Values estimated by a neural network for real and hypothetical materials (not calculations):

Task: estimate the ML-DFT (r2SCAN) result for ordered MgTe₀.₂S₀.₈ (I4/mmm).
Answer: ε_elec from r2SCAN 5.5

Task: estimate the ML-DFT (r2SCAN) result for Ba₇Pd(CoO₃)₆ (R3̄).
Answer: electronic dielectric constant 5.5